Compound & Theory & Remark & Work of separation [J m-2] \\
\hline
tetragonal YB4(100) grown on trigonal CdAs2O6(10-10) & ML-r2SCAN+rVV10 & this method failed a lab check & 3.44 \\